Estimated by a model fitted to DFT

According to ML-predicted r2SCAN meta-GGA, vacancy-assisted diffusion of substitutional Se on As sites in zinc blende AlAs [F-43m] (2- charge state) has a migration barrier of 2.95 eV.

According to ML-predicted r2SCAN meta-GGA, vacancy-assisted diffusion of substitutional Re on Be sites in wurtzite BeO [P6<sub>3</sub>mc] (3- charge state) has a migration barrier of 2.51 eV.

At the surrogate HSE06 hybrid DFT level, diffusion of interstitial W in monoclinic ZrO<sub>2</sub> [P2<sub>1</sub>/c] (1+ charge state) shows a migration barrier of 2.92 eV.

At the surrogate r2SCAN meta-GGA level, vacancy-assisted diffusion of substitutional La on Zn sites in wurtzite ZnO [P6<sub>3</sub>mc] (1- charge state) shows a migration barrier of 1.57 eV.

According to ML-predicted HSE06 hybrid DFT, diffusion of interstitial Re in zinc blende GaAs [F-43m] (neutral charge state) has a migration barrier of 1.22 eV.

According to estimated r2SCAN meta-GGA, Sn migration by the interstitial mechanism in YOF [R-3m] (rhombohedral, charge +4) has a migration barrier of 2.63 eV.

According to ML-HSE06 hybrid DFT, vacancy-assisted diffusion of substitutional Se on O sites in α-quartz SiO<sub>2</sub> [P3<sub>2</sub>21] (2- charge state) has a migration barrier of 5.13 eV.

At the ML-r2SCAN meta-GGA level, diffusion of interstitial In in polar orthorhombic HfO<sub>2</sub> [Pca2<sub>1</sub>] (1+ charge state) shows a migration barrier of 1.62 eV.